# Output of a DFT surrogate

bcc tungsten, dilute solid solution of platinum
functional: ML-r²SCAN
heat of solution from its element: 0.93 eV